These calculated values have been blurred a little, so none is exact.

If approximate r2SCAN is used for Zr on Hf's site next to interstitial O in monoclinic HfO2 (P21/c), the resulting metastable (0/-1) thermodynamic transition level above the valence band edge is about 2.39 eV.
System: the C-Nb pair (C_O–Nb_Zr) in m-zirconia; functional: approximate HSE06; metastable (+2/+1) thermodynamic transition level above the valence band edge: 2.82 eV.
For the Sc-F pair (Sc_Ga–Fᵢ) in alpha-gallium nitride (remark: Sc_Ga–F_i(+1) can rearrange into a lower defect; Sc_Ga–F_i can rearrange into a lower defect; the host may rearrange around Sc_Ga–F_i(+1)), the approximate r2SCAN metastable (+1/0) thermodynamic transition level above the valence band edge is -0.40 eV.
In approximate HSE06, the metastable (+1/0) thermodynamic transition level above the valence band edge associated with the N-H pair (N_O–Hᵢ) in anatase titanium dioxide (I4₁/amd) is about 1.15 eV.
Property: metastable (+6/+5) thermodynamic transition level above the valence band edge; system: the N-vacancy pair (N_O–V_O) in cubic indium oxide (remark: the host may rearrange around N_O–v_O(+6); N_O–v_O(+6) may not be converged); approximate r2SCAN value: about -0.6 eV.
With exchange and correlation described by approximate r2SCAN, the metastable (-1/-2) thermodynamic transition level above the valence band edge for the Ca-Si pair (Ca_Al–Si_Al) in α-alumina is 6.23 eV.
For the Cl-vacancy pair (Cl_Se–V_Zn) in zinc blende ZnSe (F-43m), approximate r2SCAN gives the metastable (0/-1) thermodynamic transition level above the valence band edge as about 0.34 eV.
